Learned estimates of DFT results for real and hypothetical materials

ML-r2SCAN+rVV10 run on glassy Si₀.₇₁Al₀.₂₉O₀.₉₄₇N₀.₆₀₅ (remark: a learned potential made the glass) finished: Young's modulus = 153 GPa
ML-r2SCAN+rVV10 run on amorphous Ba42Mo26Hf26Ta6 oxynitride with 36% N (remark: a learned potential made the glass) finished: Young's modulus = 63 GPa
ML-r2SCAN+rVV10 run on glassy Si₈₉N₁₁ (2.199 g/cc) (remark: a learned potential made the glass) finished: Young's modulus = 113 GPa
ML-r²SCAN run on melt-quenched amorphous Ni₃₃Fe₃₀B₃₇ (remark: a learned potential made the glass; the modulus is about 15% above a fully relaxed glass's) finished: Young's modulus = 189 GPa
ML-r²SCAN run on melt-quenched amorphous Zr₃₀Mg₅₃Ta₁₇ (remark: a learned potential made the glass; the modulus is about 15% above a fully relaxed glass's) finished: Young's modulus = 63 GPa
ML-r2SCAN+rVV10 run on amorphous Si62Ba38 oxynitride with 30% N (remark: a learned potential made the glass) finished: Young's modulus = 70 GPa
ML-r2SCAN+rVV10 run on amorphous Au52Bi48 oxide (remark: a learned potential made the glass) finished: Young's modulus = 43.4 GPa
ML-r2SCAN+rVV10 run on glassy 37.9In₂O₃-33.1SnO₂-29GeO₂ (mol%) (remark: a learned potential made the glass) finished: Young's modulus = 105 GPa
ML-r2SCAN+rVV10 run on glassy Zn₂₀Sb₅₀Te₃₀ (remark: a learned potential made the glass) finished: Young's modulus = 31.3 GPa
ML-r2SCAN+rVV10 run on amorphous Al46Ti30La18Si6 oxide (remark: a learned potential made the glass) finished: Young's modulus = 113 GPa
ML-r2SCAN+rVV10 run on glassy 49TiO₂-35GeO₂-16SrO (mol%) (remark: a learned potential made the glass) finished: Young's modulus = 82 GPa
ML-r2SCAN+rVV10 run on glassy Si₀.₅₇Ba₀.₂₇B₀.₁₆O₁.₂N₀.₃ (remark: a learned potential made the glass) finished: Young's modulus = 60 GPa
ML-r2SCAN+rVV10 run on glassy 56.4SnO₂-28.2In₂O₃-15.4SiO₂ (mol%) (remark: a learned potential made the glass) finished: Young's modulus = 110 GPa
ML-r2SCAN+rVV10 run on glassy 58Ta₂O₅-33Bi₂O₃-9Nb₂O₅ (mol%) (remark: a learned potential made the glass) finished: Young's modulus = 73 GPa
ML-r²SCAN run on melt-quenched amorphous Ca₇₃Al₂₀Ti₇ (remark: a learned potential made the glass; the modulus is about 15% above a fully relaxed glass's) finished: Young's modulus = 22.2 GPa
ML-r2SCAN+rVV10 run on glassy Sr₅₁Cu₃₉H₁₀ (2.423 g/cc) (remark: a learned potential made the glass) finished: Young's modulus = 36.7 GPa
ML-r2SCAN+rVV10 run on glassy 32.6Al₂O₃-58.2ZrO₂-9.2Y₂O₃ (mol%) (remark: a learned potential made the glass) finished: Young's modulus = 139 GPa
ML-r2SCAN+rVV10 run on glassy Ge₅₉Se₄₁ (remark: a learned potential made the glass) finished: Young's modulus = 40.7 GPa
ML-r2SCAN+rVV10 run on glassy 78.5In₂O₃-8.4B₂O₃-13.1GeO₂ (mol%) (remark: a learned potential made the glass) finished: Young's modulus = 103 GPa
ML-r2SCAN+rVV10 run on glassy La₀.₅₁Si₀.₃₁Al₀.₁₈O₁.₀₄₅N₀.₄₀₆ (remark: a learned potential made the glass) finished: Young's modulus = 93 GPa
ML-r2SCAN+rVV10 run on glassy 74.1SiO₂-13.5Ta₂O₅-8.2ZnO-4.1P₂O₅ (mol%) (remark: a learned potential made the glass) finished: Young's modulus = 65 GPa
ML-r2SCAN+rVV10 run on glassy 75.4In₂O₃-24.6TeO₂ (mol%) (remark: a learned potential made the glass) finished: Young's modulus = 96 GPa
ML-r2SCAN+rVV10 run on amorphous Bi45Te37W18 oxide (remark: a learned potential made the glass) finished: Young's modulus = 42.6 GPa
ML-r2SCAN+rVV10 run on amorphous Nb49H32Y7N12 at 2.795 g/cm³ (remark: a learned potential made the glass) finished: Young's modulus = 221 GPa